Estimates for ideal, clean interfaces

Task: estimate the ML-predicted r2SCAN+rVV10 result for the monoclinic HfZrO4(001) [ferroelectric hafnia (100)]/SrN6(011) interface.
Answer: work of separation 0.7 J/m²